These calculated values have been blurred a little, so none is exact

crystal; symmetry; system; functional; remark; result
ZnGaInO4; #10; N–W defect pair (N_O–W_In), an ordered alloy; approximate DFT-HSE06; -; binding energy (n-type limit, EF = Ec, positive if bound) 1.02 eV
ordered Hf0.5Zr0.5O2; #7; Ti–Y defect pair (Ti_Hf–Y_Hf), an ordered alloy; approximate DFT-HSE06; -; binding energy (Ti_Hf′′ + Y_Hf′ ⇌ (Ti_Hf–Y_Hf)′′′, positive if bound) 0.35 eV
zircon-type HfSiO4; -; N–Si defect pair (N_O–Si_Hf); approximate DFT-HSE06; -; binding energy (neutral pair from neutral constituents, positive if bound) 0.89 eV
o-HfO2; #29; F–Sr defect pair (F_O–Sr_Hf); approximate DFT-HSE06; the host may rearrange around F_O–Sr_Hf(+1); trap level Et − Ev (-/+) 1.27 eV
A-type La2O3; -; lanthanum–oxygen divacancy (V_La–V_O); approximate DFT-HSE06; -; binding energy (V_La′′′ + V_O× ⇌ (V_La–V_O)′′′, positive if bound) 0.02 eV
wurtzite ZnO; P63mc; Na on Zn's site next to a vacancy of O; approximate DFT-HSE06; a level of Na_Zn may be missing; binding energy (Na_Zn′ + V_O× ⇌ (Na_Zn–V_O)′, positive if bound) 0.14 eV
zinc-blende GaAs; #216; Se–Si defect pair (Se_As–Si_As); approximate DFT-HSE06; -; binding energy (EF = Ev + Eg/2, positive if bound) 0.4 eV
Si-I; -; Sn–H defect pair (Sn_Si–H_i); approximate DFT-HSE06; -; binding energy (Sn_Si× + H_i• ⇌ (Sn_Si–H_i)•, positive if bound) 0.54 eV
α-Al2O3; #167; N–Y defect pair (N_O–Y_Al); approximate DFT-HSE06; "N_O–Y_Al(+4) may not be converged; the host may rearrange around N_O–Y_Al(+3); the host may rearrange around N_O–Y_Al(+4)"; trap level Et − Ev (3+/4+) 0.64 eV
m-ZrO2; -; C–Hf defect pair (C_O–Hf_Zr); approximate DFT-HSE06; -; trap level Et − Ev (3+/4+) 3.09 eV
anatase TiO2; #141; H–H defect pair (H_i–H_i); approximate DFT-HSE06; -; binding energy (H_i• + H_i• ⇌ (H_i–H_i)••, positive if bound) 0.1 eV
wurtzite GaN; P63mc; C on N's site next to Ca on Ga's site; approximate DFT-HSE06; -; binding energy (C_N× + Ca_Ga′ ⇌ (C_N–Ca_Ga)′, positive if bound) 0.37 eV
bixbyite In2O3; -; C–Mo defect pair (C_O–Mo_In); approximate DFT-HSE06; "the host may rearrange around C_O–Mo_In(+8); C_O–Mo_In(+8) may not be converged; C_O(+5) may not be converged; a level of C_O–Mo_In may be missing"; binding energy (C_O••••• + Mo_In••• ⇌ (C_O–Mo_In)••••••••, positive if bound) -4.56 eV
cubic Y2O3; #206; Al–N defect pair (Al_Y–N_O); approximate DFT-HSE06; -; binding energy (Al_Y× + N_O′ ⇌ (Al_Y–N_O)′, positive if bound) 0.43 eV
4H-SiC; P63mc; B on Si's site next to Be on Si's site; approximate DFT-HSE06; -; binding energy (B_Si× + Be_Si× ⇌ (B_Si–Be_Si)×, positive if bound) 0.42 eV
2H-AlN; -; Ga–Li defect pair (Ga_Al–Li_Al); approximate DFT-HSE06; -; trap depth Ec − Et (2-/-) 3.96 eV